Learned estimates of DFT results (not calculations)

1. amorphous Ga₀.₇Ba₀.₃O₀.₈₂N₀.₃₅/4H-SiC stack: ML-r²SCAN with hybrid band edges (remark: a learned potential made the glass; this method failed a lab check) conduction-band offset ΔEc (Ga₀.₇Ba₀.₃O₀.₈₂N₀.₃₅ minus 4H-SiC) -0.62 eV
2. amorphous Y₀.₈Sc₀.₂O₁.₅/4H-SiC stack: ML-r²SCAN with hybrid band edges (remark: a learned potential made the glass; this method failed a lab check) conduction-band offset ΔEc (Y₀.₈Sc₀.₂O₁.₅ minus 4H-SiC) 0.05 eV
3. amorphous Zr2Y2O7 on 4H-SiC: ML-r²SCAN with hybrid band edges (remark: a learned potential made the glass; this method failed a lab check) conduction-band offset ΔEc (Zr₂Y₂O₇ minus 4H-SiC) 0.25 eV
4. amorphous Si₀.₇B₀.₃O₁.₁₃N₀.₄₈/GaN stack: ML-r²SCAN with hybrid band edges (remark: a learned potential made the glass; this method failed a lab check) conduction-band offset ΔEc (Si₀.₇B₀.₃O₁.₁₃N₀.₄₈ minus GaN) 3.79 eV
5. amorphous Dy₀.₆Hf₀.₄O₁.₄₆N₀.₁₆/InAlAs₂ stack: ML-r²SCAN with hybrid band edges (remark: a learned potential made the glass; this method failed a lab check; 4f levels left out) conduction-band offset ΔEc (Dy₀.₆Hf₀.₄O₁.₄₆N₀.₁₆ minus InAlAs₂) 1.74 eV
6. amorphous Hf₀.₆Al₀.₄O₁.₈/1L-WSe₂ stack: ML-r²SCAN with hybrid band edges (remark: a learned potential made the glass; this method failed a lab check) conduction-band offset ΔEc (Hf₀.₆Al₀.₄O₁.₈ minus WSe₂) 1.58 eV
7. amorphous Nb₀.₇Hf₀.₃O₂.₃₅/AlGaAs₂ stack: ML-r²SCAN with hybrid band edges (remark: a learned potential made the glass; this method failed a lab check) conduction-band offset ΔEc (Nb₀.₇Hf₀.₃O₂.₃₅ minus AlGaAs₂) 0.02 eV
8. amorphous TiₓSn₁₋ₓO₂ (x = 0.7)/1L-MoS₂ stack: ML-r²SCAN with hybrid band edges (remark: a learned potential made the glass; this method failed a lab check) conduction-band offset ΔEc (Ti₀.₇Sn₀.₃O₂ minus MoS₂) 0.38 eV
9. amorphous La₀.₇B₀.₃O₁.₅/GaN stack: ML-r²SCAN with hybrid band edges (remark: a learned potential made the glass; this method failed a lab check) conduction-band offset ΔEc (La₀.₇B₀.₃O₁.₅ minus GaN) 2.17 eV
10. amorphous Ti₀.₆Al₀.₄O₁.₈/GaN stack: ML-r²SCAN with hybrid band edges (remark: a learned potential made the glass; this method failed a lab check) conduction-band offset ΔEc (Ti₀.₆Al₀.₄O₁.₈ minus GaN) 1.09 eV
11. amorphous Y₀.₇B₀.₃O₁.₅/Ge stack: ML-r²SCAN with hybrid band edges (remark: a learned potential made the glass; this method failed a lab check) conduction-band offset ΔEc (Y₀.₇B₀.₃O₁.₅ minus Ge) 3.04 eV
12. amorphous Ta₀.₇Hf₀.₃O₂.₃₅/1L-MoS₂ stack: ML-r²SCAN with hybrid band edges (remark: a learned potential made the glass; this method failed a lab check) conduction-band offset ΔEc (Ta₀.₇Hf₀.₃O₂.₃₅ minus MoS₂) 1.38 eV
13. amorphous Lu0.6Dy0.4O1.24P0.31 on Ge7Sn: ML-r²SCAN with hybrid band edges (remark: a learned potential made the glass; this method failed a lab check; 4f levels left out) conduction-band offset ΔEc (Lu₀.₆Dy₀.₄O₁.₂₄P₀.₃₁ minus Ge₇Sn) 2.69 eV
14. amorphous Mg₀.₇Si₀.₃O₀.₉₅N₀.₂₄/4H-SiC stack: ML-r²SCAN with hybrid band edges (remark: a learned potential made the glass; this method failed a lab check) conduction-band offset ΔEc (Mg₀.₇Si₀.₃O₀.₉₅N₀.₂₄ minus 4H-SiC) 0.66 eV
15. amorphous Ge0.6Lu0.4O1.8 on InAs: ML-r²SCAN with hybrid band edges (remark: a learned potential made the glass; this method failed a lab check) conduction-band offset ΔEc (Ge₀.₆Lu₀.₄O₁.₈ minus InAs) 2.49 eV
16. amorphous Ho0.6Dy0.4O1.5 on 4H-SiC: ML-r²SCAN with hybrid band edges (remark: a learned potential made the glass; this method failed a lab check; 4f levels left out) conduction-band offset ΔEc (Ho₀.₆Dy₀.₄O₁.₅ minus 4H-SiC) -0.21 eV
17. amorphous Ba2Y2O5 on Si3Ge: ML-r²SCAN with hybrid band edges (remark: a learned potential made the glass; this method failed a lab check) conduction-band offset ΔEc (Ba₂Y₂O₅ minus Si₃Ge) 1.42 eV
18. amorphous Ta₀.₇Ga₀.₃O₂.₂/GaN stack: ML-r²SCAN with hybrid band edges (remark: a learned potential made the glass; this method failed a lab check) conduction-band offset ΔEc (Ta₀.₇Ga₀.₃O₂.₂ minus GaN) 1.51 eV
19. amorphous Ta0.7La0.3O2.2 on monolayer WS2: ML-r²SCAN with hybrid band edges (remark: a learned potential made the glass; this method failed a lab check) conduction-band offset ΔEc (Ta₀.₇La₀.₃O₂.₂ minus WS₂) 1.47 eV
20. amorphous Nb₀.₉B₀.₁O₂.₄/GaN stack: ML-r²SCAN with hybrid band edges (remark: a learned potential made the glass; this method failed a lab check) conduction-band offset ΔEc (Nb₀.₉B₀.₁O₂.₄ minus GaN) 0.77 eV
21. amorphous Si₀.₈In₀.₂O₁.₃₈N₀.₃₅/InP stack: ML-r²SCAN with hybrid band edges (remark: a learned potential made the glass; this method failed a lab check) conduction-band offset ΔEc (Si₀.₈In₀.₂O₁.₃₈N₀.₃₅ minus InP) 2.34 eV
22. amorphous Zr0.9Sc0.1O1.95 on 3C-SiC: ML-r²SCAN with hybrid band edges (remark: a learned potential made the glass; this method failed a lab check) conduction-band offset ΔEc (Zr₀.₉Sc₀.₁O₁.₉₅ minus 3C-SiC) 1.98 eV
23. amorphous BO₁.₇₁C₀.₁₉/1L-MoS₂ stack: ML-r²SCAN with hybrid band edges (remark: a learned potential made the glass; this method failed a lab check) conduction-band offset ΔEc (B₁O₁.₇₁C₀.₁₉ minus MoS₂) 3.46 eV
24. amorphous B0.5La0.5S0.91N0.39 on 4H-SiC: ML-r²SCAN with hybrid band edges (remark: a learned potential made the glass; this method failed a lab check) conduction-band offset ΔEc (B₀.₅La₀.₅S₀.₉₁N₀.₃₉ minus 4H-SiC) 0.63 eV
25. amorphous Gd₀.₆Ca₀.₄O₁.₃/4H-SiC stack: ML-r²SCAN with hybrid band edges (remark: a learned potential made the glass; this method failed a lab check) conduction-band offset ΔEc (Gd₀.₆Ca₀.₄O₁.₃ minus 4H-SiC) -0.40 eV
26. amorphous Si₀.₉Ba₀.₁O₁.₉/InP stack: ML-r²SCAN with hybrid band edges (remark: a learned potential made the glass; this method failed a lab check) conduction-band offset ΔEc (Si₀.₉Ba₀.₁O₁.₉ minus InP) 3.96 eV
27. amorphous Dy0.9Tm0.1O1.5 on GaN: ML-r²SCAN with hybrid band edges (remark: a learned potential made the glass; this method failed a lab check; 4f levels left out) conduction-band offset ΔEc (Dy₀.₉Tm₀.₁O₁.₅ minus GaN) 1.24 eV
28. amorphous SiO₀.₄₄N₁.₀₄/4H-SiC stack: ML-r²SCAN with hybrid band edges (remark: a learned potential made the glass; this method failed a lab check) conduction-band offset ΔEc (Si₁O₀.₄₄N₁.₀₄ minus 4H-SiC) 1.95 eV
29. amorphous Si0.8B0.2O1.9 on 4H-SiC: ML-r²SCAN with hybrid band edges (remark: a learned potential made the glass; this method failed a lab check) conduction-band offset ΔEc (Si₀.₈B₀.₂O₁.₉ minus 4H-SiC) 3.29 eV
30. amorphous P₀.₉B₀.₁O₂.₄/4H-SiC stack: ML-r²SCAN with hybrid band edges (remark: a learned potential made the glass; this method failed a lab check) conduction-band offset ΔEc (P₀.₉B₀.₁O₂.₄ minus 4H-SiC) 4.73 eV
31. amorphous In₂O₃/SiGe stack: ML-r²SCAN with hybrid band edges (remark: a learned potential made the glass; this method failed a lab check) conduction-band offset ΔEc (In₂O₃ minus SiGe) -1.35 eV
32. amorphous Be₂Tm₂O₅/1L-WS₂ stack: ML-r²SCAN with hybrid band edges (remark: a learned potential made the glass; this method failed a lab check; 4f levels left out) conduction-band offset ΔEc (Be₂Tm₂O₅ minus WS₂) 3.16 eV